a Sb3Y/amorphous SiO2 stack was studied in ML-r2SCAN (remark: a learned potential made the glass; this method failed a lab check), where its effective gate work function φm,eff equals 3.98 eV.

The (100) surface of Ca2CoSi2O7 [P-421m] (from the bulk band edges) was studied in ML-HSE06, where its ionization potential (IP) equals 6.67 eV.

Within ML-r2SCAN, the (010) surface of Ca2Ni2As (calcium nickel arsenide) [Fdd2] is found to have a vacuum work function of 3.02 eV.

H2TaF6 [P-31m] was studied in ML-HSE06, where its electronic contribution to the dielectric constant equals 2.04.

Within ML-HSE06, the (100) surface of Al4Se3 [Pnnm] (from the bulk band edges) is found to have an ionization potential (IP) of 5.04 eV.

The (100) surface of GaVO4 (gallium vanadium oxide) [C2221] (from the bulk band edges) was studied in ML-r2SCAN, where its ionization potential (IP) equals 8.62 eV.

amorphous Zn47W34As19 oxide was studied in ML-r2SCAN+rVV10 (remark: a learned potential made the glass), where its E equals 51.5 GPa.

Within ML-r2SCAN+rVV10, a-Y0.93Ti0.07O1.02N0.34 (remark: a learned potential made the glass) is found to have a formation energy per atom (E_form) of -3.22 eV per atom.

Ta6SeS [P4mm] was studied in ML-r2SCAN, where its electron-phonon resistivity at 300 K equals 53 μΩ·cm.

Within ML-r2SCAN, the Ti3Rh5/Ga2AsP(110) contact is found to have an interfacial energy of 0.68 J m⁻².

Pr5C2Br8 [P-1] was studied in ML-r2SCAN+rVV10, where its ΔHf equals -1.74 eV per atom.

a-Te38Se36Ge21S5 was studied in ML-r2SCAN+rVV10 (remark: a learned potential made the glass), where its dens. equals 4.73 g/cm^3.